Estimates for ideal, clean interfaces

When a film of HfIr3(111) on NbB2(11-20) is calculated with ML-estimated r2SCAN+rVV10, the work of separation is 4.72 J/m².
When Fd-3m Pd13Te3(100) on Fd-3m Ge(100) is calculated with ML-estimated r2SCAN+rVV10 (remark: this method failed a lab check: work of separation), the work of separation is 2.59 J/m².
We ran ML-estimated r2SCAN+rVV10 on a film of Co2Si(001) on tetragonal MoO2(100) and found that its work of separation is 2.07 J/m².
When a film of AuSn(0001) on tetragonal PbTiO3(100) is calculated with ML-estimated r2SCAN+rVV10 (remark: this method failed a lab check: work of separation), the work of separation is 0.69 J/m².